{"compound": "CsKLiAgSnCl10", "space_group": "P21", "method": "ML-r2SCAN+rVV10", "average electron effective mass [m0]": 7}
{"compound": "Cs3PbCd2F9", "space_group": "P-3m1", "method": "ML-r2SCAN meta-GGA", "hole effective mass [m0]": 1.1}